Surrogate-model predictions

Task: estimate the ML-predicted r2SCAN+rVV10 result for Co₂MnGe(111) [Fm3̄m] deposited on NiB(010) [Cmcm].
Answer: W_sep 4.01 J/m²

Task: estimate the ML-predicted r2SCAN+rVV10 result for Tl(0001)/Ga-terminated 211 MAX-structured Ti₂GaC(0001) (remark: this method has passed no lab check, and failed one on pairs that react).
Answer: W_sep 1.15 J/m²

Q: What does ML-predicted r2SCAN+rVV10 give for SrHg(110) [Pm3̄m] deposited on La₃TaO₇(001) [Cmcm] (remark: this method failed a lab check: work of separation)?
A: The W_sep is 1.42 J/m².

Task: estimate the ML-predicted r2SCAN+rVV10 result for Al(100) [Fm3̄m] deposited on Mg₂NF(001) [I4₁/amd] (remark: this method failed a lab check: work of separation).
Answer: W_sep 1.47 J/m²

Q: What does ML-predicted r2SCAN+rVV10 give for Sr₂Nb₅O₉(001) [P4/mmm] deposited on PtGeSe(010) [Pca2₁] (remark: this method failed a lab check: work of separation)?
A: The W_sep is 1.54 J/m².

Q: What does ML-predicted r2SCAN+rVV10 give for Fddd TiSi2(010) on Ibam SiSe2(010) (remark: this method failed a lab check: work of separation)?
A: The W_sep is 0.73 J/m².

Task: estimate the ML-predicted r2SCAN+rVV10 result for Pnma Nb2C(201) on P6/mmm AlB2(10-12).
Answer: W_sep 3.83 J/m²

Q: What does ML-predicted r2SCAN+rVV10 give for Cu(110) [Fm3̄m] deposited on RbTbSe₂(101̄4) [R3̄m] (remark: this method failed a lab check: work of separation)?
A: The W_sep is 0.97 J/m².

Q: What does ML-predicted r2SCAN+rVV10 give for InGaO₃(112̄0) [P6₃/mmc] deposited on CsBr(100) [Pm3̄m]?
A: The W_sep is 0.5 J/m².

Q: What does ML-predicted r2SCAN+rVV10 give for P63/mmc Re(0001) on P-3m1 Sb2Te(0001)?
A: The W_sep is 1.9 J/m².

Task: estimate the ML-predicted r2SCAN+rVV10 result for BeTe(100) [F4̄3m] deposited on LiF(100) [Fm3̄m].
Answer: W_sep 0.71 J/m²

Q: What does ML-predicted r2SCAN+rVV10 give for NbIr₃(111) [Pm3̄m] deposited on Nb₂O₅(100) [C2/c] (remark: this method failed a lab check: work of separation)?
A: The W_sep is 2.15 J/m².

Task: estimate the ML-predicted r2SCAN+rVV10 result for MgAu(111) [Pm3̄m] deposited on YB₆(110) [Pm3̄m].
Answer: W_sep 2.31 J/m²

Q: What does ML-predicted r2SCAN+rVV10 give for P-3m1 TiSe2(0001) on P63/mmc LaSeF(0001) (remark: this method failed a lab check: work of separation)?
A: The W_sep is 0.29 J/m².

Task: estimate the ML-predicted r2SCAN+rVV10 result for P42/mnm RuO2(100) on F-43m ZrCoBi(110) (remark: this method failed a lab check: work of separation).
Answer: W_sep 3.29 J/m²

Q: What does ML-predicted r2SCAN+rVV10 give for BaMoO₄(112) [I4₁/a] deposited on Bi₂Al₄O₉(001) [Pbam]?
A: The W_sep is 0.5 J/m².